# Values estimated by a neural network (not simulated directly)

ML-r2SCAN+rVV10 run on Y4SbS3 (space group I4/mmm, no. 139) finished: resistivity times mean free path = 15.7 ×10⁻¹⁶ Ω m²
ML-r²SCAN run on Ni3IrZn2 (space group P4/mmm, no. 123) finished: resistivity times mean free path = 9.2 ×10⁻¹⁶ Ω m²
ML-r²SCAN run on Mo3CrB4 (space group Amm2) finished: resistivity times mean free path = 11.9 ×10⁻¹⁶ Ω m²
ML-r²SCAN run on CaGaCo4Ir8 (space group Fm-3m, no. 225) finished: resistivity times mean free path = 14.2 ×10⁻¹⁶ Ω m²
ML-r²SCAN run on Rh2CuAl6 (space group C2/m, no. 12) finished: resistivity times mean free path = 18.1 ×10⁻¹⁶ Ω m²
ML-r²SCAN run on Pd3Au2Ru2 (space group R-3m, no. 166) finished: resistivity times mean free path = 9.1 ×10⁻¹⁶ Ω m²
ML-r²SCAN run on IrAl3Si2 (space group P-3m1) finished: resistivity times mean free path = 16.8 ×10⁻¹⁶ Ω m²
ML-r²SCAN run on TaGaB (space group Cmcm) finished: resistivity times mean free path = 12.9 ×10⁻¹⁶ Ω m²
ML-r²SCAN run on Ba2ZnPtO6 (space group Fm-3m, no. 225) finished: resistivity times mean free path = 45.5 ×10⁻¹⁶ Ω m²
ML-r²SCAN run on Al3Tl6Fe2Co (space group F-43m, no. 216) finished: resistivity times mean free path = 24.7 ×10⁻¹⁶ Ω m²
ML-r²SCAN run on Mg8Ti3TaCO7N4 (space group P63mc, no. 186) finished: resistivity times mean free path = 51.9 ×10⁻¹⁶ Ω m²
ML-r²SCAN run on BaSrYMg (space group P4mm, no. 99) finished: resistivity times mean free path = 39.1 ×10⁻¹⁶ Ω m²
ML-r²SCAN run on Nb4FeSi (space group P4/mcc, no. 124) finished: resistivity times mean free path = 23.5 ×10⁻¹⁶ Ω m²
ML-r²SCAN run on MgPt3Zn2 (space group Cmmm, no. 65) finished: resistivity times mean free path = 12.4 ×10⁻¹⁶ Ω m²
ML-r²SCAN run on Sr2MgTiO6 (space group Fm-3m) finished: resistivity times mean free path = 22.9 ×10⁻¹⁶ Ω m²
ML-r²SCAN run on Y4CuGa12 (space group Im-3m, no. 229) finished: resistivity times mean free path = 17.9 ×10⁻¹⁶ Ω m²
ML-r²SCAN run on LiSbFe (space group Pmn21, no. 31) finished: resistivity times mean free path = 146 ×10⁻¹⁶ Ω m²
ML-r²SCAN run on CaFe2Si2 (space group I4/mmm) finished: resistivity times mean free path = 35.1 ×10⁻¹⁶ Ω m²
ML-r²SCAN run on Hg5Pd2In5 (space group C2/m, no. 12) finished: resistivity times mean free path = 14.6 ×10⁻¹⁶ Ω m²
ML-r2SCAN+rVV10 run on Ba2GeN (space group Pnma, no. 62) finished: resistivity times mean free path = 44.6 ×10⁻¹⁶ Ω m²
ML-r²SCAN run on Ca4Al4Ga5Au11 (space group P4mm) finished: resistivity times mean free path = 14.4 ×10⁻¹⁶ Ω m²
ML-r²SCAN run on MgPr4Ga3 (space group P4/mmm, no. 123) finished: resistivity times mean free path = 26.1 ×10⁻¹⁶ Ω m²
ML-r2SCAN+rVV10 run on Th3Sc9Sb8As4 (space group Cmmm, no. 65) finished: resistivity times mean free path = 38.1 ×10⁻¹⁶ Ω m²
ML-r²SCAN run on Ti4InSnN2 (space group P-6m2, no. 187) finished: resistivity times mean free path = 13.5 ×10⁻¹⁶ Ω m²
ML-r²SCAN run on Ba4GdTi3O12 (space group Im-3m, no. 229) finished: resistivity times mean free path = 49.5 ×10⁻¹⁶ Ω m²
ML-r²SCAN run on Sc6Os2Pd (space group C2/m, no. 12) finished: resistivity times mean free path = 23.7 ×10⁻¹⁶ Ω m²
ML-r2SCAN+rVV10 run on ordered Ba0.5Sr1.5GaSiAu (space group Cmme, no. 67) finished: resistivity times mean free path = 32.1 ×10⁻¹⁶ Ω m²
ML-r²SCAN run on LaTb4S6 (space group Cmcm, no. 63) finished: resistivity times mean free path = 29.9 ×10⁻¹⁶ Ω m²
ML-r²SCAN run on ZrPd4Sb (space group Cmmm, no. 65) finished: resistivity times mean free path = 15.9 ×10⁻¹⁶ Ω m²
ML-r²SCAN run on Mg2Cu5Ag12Au5 (space group P3m1, no. 156) finished: resistivity times mean free path = 11.7 ×10⁻¹⁶ Ω m²
ML-r²SCAN run on Y6Ni13Al4 (space group Im-3m, no. 229) finished: resistivity times mean free path = 25.8 ×10⁻¹⁶ Ω m²
ML-r²SCAN run on BaPt6Al12 (space group R-3m, no. 166) finished: resistivity times mean free path = 62.5 ×10⁻¹⁶ Ω m²